Surrogate-model predictions:

* B2 TbMg(110)/anti-ThCr2Si2-type Gd₂BiO₂(101): ML-r²SCAN+rVV10 (remark: this method failed a lab check) ideal work of separation 1.77 J/m^2
* hexagonal Zr₅Ge₃(0001)/orthorhombic yttrium fluoride (101): ML-r²SCAN+rVV10 (remark: this method failed a lab check) ideal work of separation 1.15 J/m^2
* P63/mmc WSe2(0001) on C2/c Nb2O5(100): ML-r²SCAN+rVV10 (remark: this method failed a lab check) ideal work of separation 0.33 J/m^2
* orthorhombic Cu₃Sn(100)/cubic ZrIr₃(110): ML-r²SCAN+rVV10 (remark: this method failed a lab check) ideal work of separation 4.01 J/m^2
* Fm-3m ScSe(100) on R3m GeTe(11-20): ML-r²SCAN+rVV10 (remark: this method failed a lab check) ideal work of separation 0.82 J/m^2
* rhombohedral calcium cyanamide (11-20)/rhombohedral antimony telluride (0001): ML-r²SCAN+rVV10 (remark: this method failed a lab check) ideal work of separation 0.31 J/m^2
* cubic vanadium nitride (100)/orthorhombic nickel germanide (101): ML-r²SCAN+rVV10 (remark: this method failed a lab check) ideal work of separation 1.86 J/m^2
* trigonal BaMg₂P₂(0001)/cubic gallium antimonide (111)A: ML-r²SCAN+rVV10 (remark: this method failed a lab check) ideal work of separation 0.92 J/m^2
* C40 niobium digermanide (10-10)/cubic cesium fluoride (110): ML-r²SCAN+rVV10 (remark: this method failed a lab check) ideal work of separation 0.88 J/m^2
* Fm-3m Rb2O(100) on Fd-3m C(110): ML-r²SCAN+rVV10 (remark: this method failed a lab check) ideal work of separation 0.63 J/m^2
* monoclinic xenon tetrafluoride (100)/cubic cadmium selenide (110): ML-r²SCAN+rVV10 (remark: this method failed a lab check) ideal work of separation 0.81 J/m^2
* tetragonal pentatungsten trisilicide (100)/4H silicon carbide (10-10): ML-r²SCAN+rVV10 (remark: this method failed a lab check) ideal work of separation 3.01 J/m^2
* F-43m ZnSe(111)B on P-3m1 Er2O2Se(01-11): ML-r²SCAN+rVV10 (remark: this method failed a lab check) ideal work of separation 0.83 J/m^2
* hexagonal cobalt(10-10)/monoclinic SrBi₂O₄(100): ML-r²SCAN+rVV10 (remark: this method failed a lab check) ideal work of separation 0.96 J/m^2
* F-43m ZnS(100) on Pnnm FeP2(010): ML-r²SCAN+rVV10 (remark: this method failed a lab check) ideal work of separation 1.28 J/m^2
* aragonite-type neodymium orthoborate (101)/eulytite-type bismuth germanate (100): ML-r²SCAN+rVV10 (remark: this method failed a lab check) ideal work of separation 1.12 J/m^2
* I4/mcm Ta2Ni(101) on P21/c ZrO2(110): ML-r²SCAN+rVV10 (remark: this method failed a lab check) ideal work of separation 2.51 J/m^2
* orthorhombic Cd₂GeAs₄(100)/cubic indium phosphide (110): ML-r²SCAN+rVV10 (remark: this method failed a lab check) ideal work of separation 0.89 J/m^2
* orthorhombic YGe(111)/NbIn(111) [Cmcm]: ML-r²SCAN+rVV10 (remark: this method failed a lab check) ideal work of separation 2.09 J/m^2
* trigonal lanthanum oxide (0001)/indium monoselenide (0001) [P-6m2]: ML-r²SCAN+rVV10 (remark: this method failed a lab check) ideal work of separation 0.33 J/m^2
* rhombohedral PtTe(0001)/cubic ZrRh₃(110): ML-r²SCAN+rVV10 (remark: this method failed a lab check) ideal work of separation 2.53 J/m^2
* CsCl-type TmTl(110)/antiperovskite potassium auride oxide (110): ML-r²SCAN+rVV10 (remark: this method failed a lab check) ideal work of separation 1.11 J/m^2
* bcc lithium(100)/cubic Cu₃VS₄(100): ML-r²SCAN+rVV10 (remark: this method failed a lab check) ideal work of separation 1.54 J/m^2
* pyrochlore lanthanum zirconate (110)/cubic germanium(100): ML-r²SCAN+rVV10 (remark: this method failed a lab check) ideal work of separation 0.86 J/m^2